Approximate values: calculated results with some random noise added.

For diffusion of W-site Ti via W vacancies in W, we find the approximate r²SCAN Ea for diffusion to be 5.69 eV.
According to approximate r²SCAN, the Ea for diffusion for diffusion of Ag-site Cr via Ag vacancies in Ag equals about 1.69 eV.
Result for diffusion of Ag-site Ru via Ag vacancies in Ag, approximate r²SCAN level, Ea for diffusion: about 1.73 eV.
Property: Ea for diffusion; system: Ag migration by the vacancy mechanism in Al (Fm-3m, fcc, on Al's site, paired with a vacancy of Al); approximate r²SCAN value: about 1.66 eV.
Applied to diffusion of Mo-site Ag via Mo vacancies in Mo, approximate r²SCAN gives the Ea for diffusion as 4.43 eV.
